Estimates, from a fitted model

For each compound: ML-estimated formation enthalpy [eV/at.]; ML-estimated coefficient of thermal conductivity [W m⁻¹ K⁻¹]; ML-estimated isotropic shear modulus [GPa]; ML-estimated volume per atom [Å³ per atom]
BrCeO: -3.29 2.46 30.9 21.3
AlTl4F7: -2.46 0.75 14.1 18.15
MgLiO2: -2.40 9.8 75 8.97
ScMo3O6: -2.39 6.8 65 11.44
PtAl0.6Zn2.4: -0.52 38.2 52 15.18
NLi4EuSe2O8: -1.87 1.90 28.4 12.43
Si2Rh7: -0.49 12.8 95 13.37
CrGa2: -0.12 12.1 45.8 14.82
Sr9Eu2Cd3TeO14: -2.77 1.98 48.3 16.78
Rb6Sn4S4Se3: -0.99 0.63 9.1 34.6
ScPS4 (P-1): -1.10 3.33 15.6 22.4
Te0.99Se0.01: -0.02 1.73 16.4 34.0
LuKCs2Cl6: -2.51 0.86 10.2 33.5
YI2: -1.46 3.27 11.0 35.5
Yb6Ti7S2Se21: -1.50 0.77 26.7 22.7
CaH1.92F0.08: -0.73 5.3 35.2 12.27